Learned estimates of DFT results for real and hypothetical materials.

ML-r2SCAN+U and HSE06 gives LaAmCuNiF10 (C2/c) a static k value of 8.6.
ML-DFT-HSE06 gives strontium nickel tungstate (Fm-3m, #225) a static k value of 22.3.